Surrogate-model predictions for real and hypothetical materials (not simulated directly)

Hf2Al10Te2O25 [Cc] / ML-DFT-r2SCAN / electron effective mass 0.79 m_e
Tl2Ca4Cu2HgO10 [I4/mmm] / ML-DFT-r2SCAN / bulk modulus 114 GPa
trigonal Cs2PtC2(10-10)/cubic indium phosphide (111)A heterointerface, lattice match 2 / ML-r2SCAN+rVV10 with HSE06 band edges / valence offset (film less substrate) 1.20 eV
Sr2CaCo3Ag3F18 [P-1] / ML-r2SCAN+U and HSE06 / static dielectric constant 9.9